Estimated by a model fitted to DFT

formula, symmetry, system, theory, remark, result
β-Si3N4, -, substitutional Sn on the Si site as a nearest neighbour of the C_i defect, surrogate HSE06, -, binding energy (attraction positive) for Sn_Si(0) + C_i(+2) → Sn_Si–C_i(+2) 0.37 eV
zinc-blende InP, F-43m, vacant P site immediately neighbouring Ga on the In sublattice, ML-predicted HSE06, -, neutral-state association energy 0.19 eV
cassiterite (SnO2), -, P on O's site next to Zn on Sn's site, estimated HSE06, shallow levels aren't counted, energy of the +1/-1 transition above the valence band top 2.61 eV
4H-SiC, -, As at a site normally held by C paired with substitutional F on the C site at nearest-neighbour distance, surrogate HSE06, -, binding energy (positive if they attract) (As_C(+1) + F_C(0) → As_C–F_C(+1)) 1.16 eV
cubic Sc2O3, Ia-3, Sb_Sc-Mn_i complex, ML-HSE06, shallow levels aren't counted, E(0/-1) − E_VBM 4.84 eV
monoclinic HfO2, -, Lu replacing a Hf atom beside substitutional B on the Hf sublattice, surrogate HSE06, shallow levels aren't counted, 0/-2 thermodynamic level (from VBM) 1.36 eV
wurtzite ZnO, -, "missing O atom paired with an extra, interstitial Be atom", surrogate HSE06, -, binding energy of the pair in charge state +2 0.34 eV
anatase TiO2, -, nearest-neighbor pair of a Cl atom at an interstitial site and Al at a Ti site, ML-predicted HSE06, -, "binding energy, neutral complex from neutral partners 2.47 eV"